The following values are all machine-learning estimates of the named functional's results, rather than calculations or measurements. Some random noise has been added.

If surrogate r2SCAN is used for a substitutional Ge atom at the Si(110) face beneath a layer of Y (hcp) (remark: an idealized interface), the resulting solute segregation energy (energy with the dopant at its preferred interface site less that with it in the semiconductor) is about -0.2 eV.
With exchange and correlation described by surrogate r2SCAN+rVV10, the relaxed adhesion energy (work per area to split the interface, minimized over which surface keeps the impurity) for the CuZn(110)/La$_2$O$_3$(0001) (A-type sesquioxide type) stack with 4.3 atoms/nm² of B between the layers (remark: this method failed a lab check: a work of adhesion's change between two substrates) is about 1.4 J m-2.
For the Ni_i defect at the junction of Zn (hcp) and Si(110) (remark: an idealized interface), the interfacial dopant segregation energy expected from surrogate r2SCAN is -1.3 eV.
According to surrogate r2SCAN, the impurity-modified work of separation for a film of Cu(111) on N-terminated TaN(0001) (tungsten carbide structure) with 7.7e14 H atoms per square centimetre at the interface (remark: not checked against measurements) equals 0.2 J m-2.
Modelling an extra Ag atom between lattice sites added to a complex of one vacancy and two Al on adjoining lattice sites in diamond cubic Si (Fd-3m) (remark: all defects neutral) with surrogate HSE06, one finds that the interstitial trapping energy is about 3.3 eV.
Based on surrogate r2SCAN, the interfacial dopant segregation energy for substitutional P at the interface of Si(110) with an overlayer of NbH$_2$ (relaxed from COD 9009022) (remark: an idealized interface) is estimated at -1.0 eV.
In this work, the defect-pair binding energy (all species neutral, positive for attraction) for a defect pair in single-layer MoTe$_2$ with Sb substituting for Mo next to the Te monovacancy at the surrogate HSE06 level is 2.0 eV.
Modelling one Na atom in an interstitial position at the interface between Pt$_7$Cu (relaxed from COD 9017665) and Si(110) (remark: an idealized interface) with surrogate r2SCAN, one finds that the segregation energy per dopant atom is -2.37 eV.
We report the surrogate HSE06 association energy (neutral defects, > 0 is attractive) for a pair made of Ta in an interstitial position and a Bi atom occupying an Al lattice site in corundum (aluminum(III) oxide) as 1.0 eV.
According to surrogate HSE06, the binding energy (positive if they attract) (between neutral defects) for the complex formed by the Fe interstitial and a C interstitial in C (carbon) (Fd3̄m) equals 5.3 eV.
What does surrogate r2SCAN give for the dopant segregation energy (best interface site relative to the semiconductor interior, negative if the interface is preferred) of substitutional Sn at the junction of Nb and Si(110) (remark: an idealized interface)? -0.4 eV.
We report the surrogate HSE06 E_bind for neutral defects (isolated defects minus complex) for a pair made of a substitutional Te impurity at the O site and N at an interstitial site (Te_O–Nᵢ) in alpha-quartz SiO₂ (P3₂21) as 1.0 eV.
Note on the Zn_{Si}-S_{Si} complex in diamond cubic silicon (Fd-3m): binding energy (positive if they attract) (between neutral defects) with surrogate HSE06 is 2.6 eV.
System: N at an interstitial site in the interfacial region of a-Y$_2$O$_3$/Si(001) (remark: an idealized interface; a learned potential made the glass); functional: surrogate r2SCAN; segregation energy (negative when the best interface site is more stable than a site inside the semiconductor): about -1.84 eV.
Property: work of separation (relaxed, with the impurity staying on whichever surface gives the lower energy); system: CuAu(101) on TaN(110) (rock salt structure) with a sheet density of 8.6e14 F atoms per cm² where the two meet (remark: not checked against measurements); surrogate r2SCAN value: 0.1 J m-2.
The entry for S-terminated Ti$_2$SC(0001) (211 MAX type) coated with Sb(0001), with 7.5e14 Mg atoms per square centimetre at the boundary (remark: this method has passed no lab check, and failed one on pairs that react) records the surrogate r2SCAN+rVV10 separation energy per unit area (after relaxation, impurity kept on the side that minimizes the energy) as about 1.4 J m-2.
The surrogate HSE06 functional places the binding energy (positive if they attract) (between neutral defects) for interstitial Mn next to interstitial Pd in diamond-cubic Ge (Fd-3m) at 0.90 eV.
With the surrogate HSE06 functional, the binding energy (positive if they attract) (between neutral defects) for F on O's site next to H on O's site in β-Ga2O3 (C2/m) works out to 1.2 eV.
